Surrogate-model predictions

{"formula": "diamond cubic Si", "sg": "Fd3̄m", "case": "Zr–S complex (Zr(Si)–S(Si))", "xc": "surrogate HSE06", "remark": "shallow levels aren't counted", "transition level above valence band (+2/+1) [eV]": 0.48}
{"formula": "4H-SiC", "case": "K–In complex (K(C)–In(C))", "xc": "estimated HSE06", "remark": "shallow levels aren't counted", "transition level above valence band (+3/+2) [eV]": 0.25}
{"formula": "β-Ga2O3", "sg": "C2/m", "case": "interstitial K next to interstitial N", "xc": "ML-HSE06", "remark": "shallow levels aren't counted", "transition level above valence band (+2/+1) [eV]": 1.98}
{"formula": "w-AlN", "case": "Ti–Sn complex (Ti(Al)–Sn(Al))", "xc": "ML-predicted HSE06", "remark": "shallow levels aren't counted", "transition level above valence band (+1/0) [eV]": 4.14}
{"formula": "monoclinic HfO₂", "sg": "P2₁/c", "case": "Co–Ca complex (Coᵢ–Ca(Hf))", "xc": "ML-estimated HSE06", "remark": "shallow levels aren't counted", "transition level above valence band (+2/+1) [eV]": 0.17}
{"formula": "monoclinic ZrO₂", "sg": "P2₁/c", "case": "Cr–N complex (Crᵢ–N(O))", "xc": "ML-estimated HSE06", "remark": "shallow levels aren't counted", "transition level above valence band (-1/-2) [eV]": 5.07}
{"formula": "ordered Hf₀.₅Zr₀.₅O₂", "sg": "Pc", "case": "N–N complex (Nᵢ–N(O)), an ordered alloy", "xc": "estimated HSE06", "remark": "shallow levels aren't counted", "transition level above valence band (+2/+1) [eV]": 2.12}